{"compound": "Be5ZnSb4", "space_group": "I2_12_12_1", "method": "ML-r2SCAN", "predicted energy gap [eV]": 0.4}